Approximate values from a learned model for possibly hypothetical materials (not simulated directly):

[ML-r2SCAN] Co3 Ir4 Ni8 Ru3 (P4/m): formation energy = 0.06 eV per atom